Estimates, from a fitted model

For each compound: ML-estimated ΔH_f [eV/atom]; ML-estimated shear modulus [GPa]; ML-estimated bulk modulus [GPa]; ML-estimated linear thermal expansion coefficient [10⁻⁶/K]
potassium lithium oxide KLiO3, -1.2, 17.6, 35.5, 34.3
LiCSN, -0.39, 7.3, 14.8, 25.7
Ga2Sn4Sb4Te10Se3, -0.30, 17.6, 34.3, 16.7
zirconium manganese oxide ZrMnO (P4/nmm), -1.9, 84, 144, 10.0
BrOSb, -1.1, 15.1, 25.0, 23.5
As7H5 (P2_1/c), 0.11, 9.8, 13.8, 22.5
Ca-Pd compound Ca7Pd3, -0.50, 14.4, 36.0, 22.2
K0.7Ag1.3MgCoF7, -2.6, 27.4, 64, 16.6
ClEuS (P4/nmm), -2.3, 27.0, 58, 16.6
BaH6SeO7, -1.4, 12.2, 28.1, 24.6
Tm4CdNiHAu, -0.62, 34.8, 84, 12.9
Na2H2SO5, -1.7, 15.9, 31.8, 25.6
TaAg3, 0.23, 46.8, 139, 12.9
ZnBe, -0.06, 78, 94, 17.7
IF3, -1.3, 8.9, 13.5, 35.3
SBa2, -1.6, 9.5, 20.9, 23.6
zirconium sodium oxide ZrNa2O3, -2.9, 56, 82, 18.1
chromium antimonide CrSb3, -0.06, 40.9, 71, 13.1
Sr-Be-Rh compound SrBe8Rh2, -0.31, 79, 117, 10.8
Na3Te2H3F14, -2.2, 10.5, 19.7, 31.2
K2NaLaCl6, -2.4, 9.2, 19.0, 30.7
Se0.83Te0.17, -0.01, 12.5, 16.8, 28.2
ruthenium gadolinium sulfide Ru0.99Gd0.01S1.97, -0.72, 130, 190, 7.1
P3O5, -2.0, 11.0, 13.5, 30.5
HfN11.4S0.6, 0.36, 10.2, 21.1, 19.4
Pr-Al-Au compound PrAlAu4, -0.61, 30.5, 115, 14.4
La4Sn3, -0.9, 25.8, 51, 12.9
TaC0.9562Si0.0398, -0.72, 210, 341, 7.3
BaNi5, -0.07, 48.5, 107, 13.6
silver rubidium sulfide AgRb3S2, -1.1, 7.2, 19.2, 28.5
MgAs2Cl12, -0.9, 5.2, 9.8, 30.7
yttrium tungsten nitride YWN3, -1.1, 57, 94, 6.9